Surrogate-model predictions

ML-hybrid DFT (HSE06) gives Sr_Zr-Zn_Zr in baddeleyite (ZrO2) (remark: shallow levels aren't counted) a (0/-) CTL below the CBM of 4.1 eV. ML-hybrid DFT (HSE06) predicts that Se_O-N_i in baddeleyite-type HfO2 (remark: shallow levels aren't counted) has a (3+/2+) CTL below the CBM of 3.96 eV.